A fitted model's guesses (not calculations).

According to ML-DFT-HSE06, NaSr3VO6 (space group R-3c, rhombohedral) has a birefringence δ of 0.020. At the ML-DFT-HSE06 level, AgZnAlF6 (space group P321, trigonal) shows a birefringence δ of 0.014. According to ML-DFT-HSE06, Ca2TaN3 (space group C2/c, monoclinic) has a birefringence δ of 0.219. According to ML-DFT-HSE06, K3BrCl2O9 (space group P4/nbm, tetragonal) has a birefringence δ of 0.044. At the ML-DFT-HSE06 level, strontium dialuminate (space group P2_12_12, orthorhombic) shows a birefringence δ of 0.008. At the ML-HSE06, of the electrons alone, at long wavelengths level, ordered YIn0.25Al0.75N2 (space group P3_121, trigonal) shows a birefringence δ of 0.036. According to ML-DFT-r2SCAN, BiGeF7 (space group P2_1, monoclinic) has a birefringence δ of 0.025. According to ML-DFT-HSE06, GdWO4 (space group P2/c, monoclinic) has a birefringence δ of 0.123. According to ML-DFT-r2SCAN, Ga2SiN3 (space group Pnnm, orthorhombic) has a birefringence δ of 0.088. At the ML-DFT-HSE06 level, BaVTi2O7 (space group I4/m, tetragonal) shows a birefringence δ of 0.099. According to ML-DFT-HSE06, RaTiO3 (space group P4mm, tetragonal) has a birefringence δ of 0.094. According to ML-r²SCAN and r²SCAN+rVV10, InGa2As3 (space group Cc, monoclinic) has a birefringence δ of 0.020. According to ML-HSE06, of the electrons alone, at long wavelengths, Na3LaTi2Nb2O12 (space group Pn-3, cubic) has a birefringence δ of 0.000. At the ML-DFT-HSE06 level, Ac3AsSe3 (space group R3c, rhombohedral) shows a birefringence δ of 0.024. At the ML-DFT-r2SCAN level, MgSO4 (space group P2/c) shows a birefringence δ of 0.023. According to ML-DFT-HSE06, BiSr4O(BO3)3 (space group Cm, monoclinic) has a birefringence δ of 0.047. According to ML-r²SCAN+U and HSE06, KBi2SbO6 (space group R3) has a birefringence δ of 0.082. According to ML-DFT-HSE06, ordered Cs1.5Rb0.5OsO4 (space group P-3m1, trigonal) has a birefringence δ of 0.031. At the ML-r²SCAN, of the electrons alone, at long wavelengths level, Ca2TlZnAsF6 (space group Pm, monoclinic) shows a birefringence δ of 0.364. At the ML-DFT-HSE06 level, MnCu2SiAs6S11 (space group P2/c, monoclinic) shows a birefringence δ of 0.320. At the ML-DFT-HSE06 level, Mg5ZnS6 (space group C2/m, monoclinic) shows a birefringence δ of 0.000. At the ML-r²SCANh, of the electrons alone, at long wavelengths level, ZrSn3O8 (space group Pmmm, orthorhombic) shows a birefringence δ of 0.109. According to ML-r²SCANh, of the electrons alone, at long wavelengths, Ca6MnO7(OH) (space group I4mm, tetragonal) has a birefringence δ of 0.020. According to ML-r²SCAN+U and HSE06, Ca2LaMn2FeO9 (space group P-3c1) has a birefringence δ of 0.027.